Surrogate-model predictions for real and hypothetical materials (not first-principles results):

Formula	Space group	Method	CBM effective mass [m0]
KNbO₂	P6₃/mmc	ML-r2SCAN	1.5
NiIr₈Pt₃I₃₂	P6₅22	ML-r2SCAN+U	3
Sr₄Y₃ThTe₈Au₄Se₄	P1̄	ML-r2SCAN+rVV10	0.6
Cs₂K₂H₂PtBr₂O₄	P2₁/m	ML-r2SCAN+rVV10	2.2
Cd₂TeAu₃₂S₁₇	Cm	ML-r2SCAN+rVV10	0.5
Ni₃TiSn₂(SbO₄)₆	R3	ML-r2SCAN+U	0.3
BaRaSi₂Se₃O₃	P6̄2m	ML-r2SCAN	0.4
CaB₂TeO₆	P3̄1c	ML-r2SCAN	1.3